Estimates for ideal, clean interfaces

Task: estimate the ML-r2SCAN+rVV10 result for Fm-3m HfC(100) on P63/mmc Mg(0001).
Answer: interfacial work of separation 1.52 J m⁻²

Task: estimate the ML-r2SCAN+rVV10 result for YCuS₂ (100) with an InTe (100) overlayer (remark: this method failed a lab check: work of separation).
Answer: interfacial work of separation 0.55 J m⁻²

Task: estimate the ML-r2SCAN+rVV10 result for Fm-3m NiSi2(110) on P21/c Bi2O3(10-1) (remark: this method failed a lab check: work of separation).
Answer: interfacial work of separation 0.61 J m⁻²

Task: estimate the ML-r2SCAN+rVV10 result for Cu (111) with a TmMg (110) overlayer.
Answer: interfacial work of separation 2.96 J m⁻²

Task: estimate the ML-r2SCAN+rVV10 result for CdP₂ (100) with an YFeO₃ (100) overlayer.
Answer: interfacial work of separation 1.13 J m⁻²

Task: estimate the ML-r2SCAN+rVV10 result for YNi₂ (111) with a Ni₂Si (101) overlayer.
Answer: interfacial work of separation 3.6 J m⁻²

Task: estimate the ML-r2SCAN+rVV10 result for Pt (001)/orthorhombic perovskite-type NaTaO₃ (001) (remark: this method failed a lab check: a work of adhesion's change between two substrates).
Answer: interfacial work of separation 1.14 J m⁻²

Q: What does ML-r2SCAN+rVV10 give for Hf₃AlN (001) with a NbB (010) overlayer?
A: The interfacial work of separation is 4.34 J m⁻².

Task: estimate the ML-r2SCAN+rVV10 result for Ba(110) on YF3(111) (β-YF3 structure) (remark: this method failed a lab check: a work of adhesion's change between two substrates).
Answer: interfacial work of separation 0.75 J m⁻²

Q: What does ML-r2SCAN+rVV10 give for PtSe₂ (0001) with a NbGa₃ (001) overlayer?
A: The interfacial work of separation is 1.18 J m⁻².

Task: estimate the ML-r2SCAN+rVV10 result for Li (100) with a Nb₅Si₃ (100) overlayer.
Answer: interfacial work of separation 2.12 J m⁻²

Q: What does ML-r2SCAN+rVV10 give for Re(0001) on SiO2(110) (rutile structure) (remark: this method failed a lab check: a work of adhesion's change between two substrates)?
A: The interfacial work of separation is 1.22 J m⁻².